All results below come from a machine-learned surrogate that estimates what the named method would give; none is a calculation or measurement. Some random noise has been added.

Using ML-predicted HSE06, we find that the binding energy (cost of moving the two defects far apart, all species neutral) for Ge (Fd-3m) with the La_Ge substitutional defect sitting right next to an extra Ni atom between lattice sites is 1.9 eV.
As for the dopant-decorated vacancy ZnNV in Ge (Fd-3m) (remark: all defects neutral), the total vacancy-dopant binding energy with ML-predicted HSE06 comes out at about 2.4 eV.
Within ML-predicted HSE06, the neutral binding energy (referenced to the two isolated neutral defects, positive if pairing is favoured) for a defect pair in SiGe, ordered as zinc blende (the real alloy is random) with the Nb_Ge substitutional defect next to a single Ta atom replacing Si comes to 2.10 eV.
In ML-predicted HSE06, the interstitial trapping energy associated with a single Au interstitial held at the vacancy-centred Be4V cluster in Ge (remark: all defects neutral) is 4.3 eV.
The predicted pairing energy (isolated neutral defects minus neutral pair, positive if bound) for the first-neighbour pair formed by an interstitial Pd atom and an interstitial Mn atom in germanium, using ML-predicted HSE06, is 1.0 eV.
The ML-predicted HSE06 data give the neutral complex binding energy for Ni at a site normally held by Si and Zr at an interstitial site on neighbouring sites in Si as about 2.5 eV.
Density functional theory with ML-predicted HSE06 puts the pairwise binding energy for SiGe, ordered as zinc blende (the real alloy is random) containing a single Ca atom replacing Ge and Fe at a site normally held by Ge as nearest neighbours (remark: all defects neutral) at about 1.0 eV.
System: the dopant-decorated vacancy Sn2V in Ge with an interstitial Ag atom attached; functional: ML-predicted HSE06; trap binding energy (last interstitial only, all species neutral, positive if trapped): 2.50 eV.
